Surrogate-model predictions

Crystal & Method & Remark & Work of separation [J/m2] \\
\hline
film of CoAl$_{2}$O$_{4}$(110) (Fd-3m) on KPrO$_{2}$(10-14) (R-3m) & ML-predicted r2SCAN+rVV10 & - & 1.2 \\
Im-3m V(100) on F-43m ZnS(110) & ML-predicted r2SCAN+rVV10 & this method failed a lab check: work of separation & 2.4 \\
film of SnTe(110) (Fm-3m) on ZrO$_{2}$(110) (Fm-3m) & ML-predicted r2SCAN+rVV10 & - & 0.7 \\
KF(100) on BaSnF6(10-10) & ML-predicted r2SCAN+rVV10 & - & 0.4 \\
film of ZrW$_{2}$(111) (Fd-3m) on ZnSb$_{2}$O$_{6}$(101) (P4$_{2}$/mnm) & ML-predicted r2SCAN+rVV10 & this method failed a lab check: work of separation & 4.3 \\
Fm-3m Al(111) on Cmcm YGe(111) & ML-predicted r2SCAN+rVV10 & - & 1.6 \\
film of Ta(100) (Im-3m) on KZnF$_{3}$(100) (Pm-3m) & ML-predicted r2SCAN+rVV10 & this method failed a lab check: work of separation & 2.1 \\
film of CaF$_{2}$(111) (Fm-3m) on BiI$_{3}$(0001) (R-3) & ML-predicted r2SCAN+rVV10 & - & 0.2 \\
film of FeP$_{2}$(101) (Pnnm) on AlGaAs$_{2}$(001) (P-4m2) [zincblende (100)] & ML-predicted r2SCAN+rVV10 & - & 1.6 \\
P4/mmm MnGa(001) on Fddd TiGe2(111) & ML-predicted r2SCAN+rVV10 & - & 2.9 \\
Cmcm ZrSi2(010) on Fm-3m NdSe(100) & ML-predicted r2SCAN+rVV10 & - & 2.2 \\
film of Nb$_{3}$B$_{4}$(001) (Immm) on Sm(0001) (P6$_{3}$/mmc) & ML-predicted r2SCAN+rVV10 & - & 3.2 \\